{"compound": "GaSi on amorphous ZrO2 with 4.5 O/nm² between them", "method": "ML-DFT-r2SCAN", "remark": "a learned potential made the glass", "work of adhesion Wad for rigid separation [J/m²]": 2.91}
{"compound": "largely disordered Ca3Ir/amorphous ZrO2", "method": "ML-DFT-r2SCAN", "remark": "a learned potential made the glass", "work of adhesion Wad for rigid separation [J/m²]": 3.67}
{"compound": "MoOs/amorphous ZrO2", "method": "ML-DFT-r2SCAN", "remark": "a learned potential made the glass", "work of adhesion Wad for rigid separation [J/m²]": 2.97}
{"compound": "InSb/amorphous Al2O3", "method": "ML-DFT-r2SCAN", "remark": "a learned potential made the glass", "work of adhesion Wad for rigid separation [J/m²]": 0.72}
{"compound": "Cu3Bi on amorphous SiO2", "method": "ML-DFT-r2SCAN", "remark": "a learned potential made the glass", "work of adhesion Wad for rigid separation [J/m²]": 0.04}
{"compound": "crystalline W3MoC4/amorphous Al2O3, with 7 interfacial O atoms per nm²", "method": "ML-DFT-r2SCAN", "remark": "a learned potential made the glass", "work of adhesion Wad for rigid separation [J/m²]": 1.74}
{"compound": "Zr3Ba on amorphous ZrO2", "method": "ML-DFT-r2SCAN", "remark": "a learned potential made the glass", "work of adhesion Wad for rigid separation [J/m²]": 2.83}
{"compound": "Tl3Ca/amorphous ZrO2", "method": "ML-DFT-r2SCAN", "remark": "a learned potential made the glass", "work of adhesion Wad for rigid separation [J/m²]": 1.56}
{"compound": "AlRe/amorphous HfSiO4", "method": "ML-DFT-r2SCAN", "remark": "a learned potential made the glass", "work of adhesion Wad for rigid separation [J/m²]": 1.30}
{"compound": "Nb3Be/amorphous Al2O3", "method": "ML-DFT-r2SCAN", "remark": "a learned potential made the glass", "work of adhesion Wad for rigid separation [J/m²]": 2.78}
{"compound": "Pt3Sb/amorphous SiO2", "method": "ML-DFT-r2SCAN", "remark": "a learned potential made the glass", "work of adhesion Wad for rigid separation [J/m²]": 0.04}
{"compound": "Cu on amorphous ZrO2 with 7 O/nm² between them", "method": "ML-DFT-r2SCAN", "remark": "a learned potential made the glass", "work of adhesion Wad for rigid separation [J/m²]": 2.95}
{"compound": "Sc3Ni on amorphous Al2O3", "method": "ML-DFT-r2SCAN", "remark": "a learned potential made the glass", "work of adhesion Wad for rigid separation [J/m²]": 4.03}
{"compound": "Lu3Cu/amorphous SiO2", "method": "ML-DFT-r2SCAN", "remark": "a learned potential made the glass", "work of adhesion Wad for rigid separation [J/m²]": 3.41}
{"compound": "Tl3Co/amorphous HfO2, with 2 interfacial O atoms per nm²", "method": "ML-DFT-r2SCAN", "remark": "a learned potential made the glass", "work of adhesion Wad for rigid separation [J/m²]": 1.24}
{"compound": "Ta3Cr/amorphous Al2O3", "method": "ML-DFT-r2SCAN", "remark": "a learned potential made the glass", "work of adhesion Wad for rigid separation [J/m²]": 2.93}
{"compound": "largely disordered LaW on amorphous ZrO2 with 2 O/nm² between them", "method": "ML-DFT-r2SCAN", "remark": "a learned potential made the glass", "work of adhesion Wad for rigid separation [J/m²]": 4.13}
{"compound": "RhMo on amorphous Al2O3", "method": "ML-DFT-r2SCAN", "remark": "a learned potential made the glass", "work of adhesion Wad for rigid separation [J/m²]": 1.93}
{"compound": "crystalline VW on amorphous Al2O3 with 4.5 O/nm² between them", "method": "ML-DFT-r2SCAN", "remark": "a learned potential made the glass", "work of adhesion Wad for rigid separation [J/m²]": 2.16}
{"compound": "crystalline VC/amorphous HfO2", "method": "ML-DFT-r2SCAN", "remark": "a learned potential made the glass", "work of adhesion Wad for rigid separation [J/m²]": 1.23}
{"compound": "Zr3Ta/amorphous ZrO2", "method": "ML-DFT-r2SCAN", "remark": "a learned potential made the glass", "work of adhesion Wad for rigid separation [J/m²]": 4.17}
{"compound": "crystalline Pt3WN4/amorphous HfSiO4, with 4.5 interfacial O atoms per nm²", "method": "ML-DFT-r2SCAN", "remark": "a learned potential made the glass", "work of adhesion Wad for rigid separation [J/m²]": 1.98}
{"compound": "crystalline Mo3YN4/amorphous HfO2, with 4.5 interfacial O atoms per nm²", "method": "ML-DFT-r2SCAN", "remark": "a learned potential made the glass", "work of adhesion Wad for rigid separation [J/m²]": 4.00}
{"compound": "largely disordered Zn3Si on amorphous Al2O3 with 2 O/nm² between them", "method": "ML-DFT-r2SCAN", "remark": "a learned potential made the glass", "work of adhesion Wad for rigid separation [J/m²]": 2.03}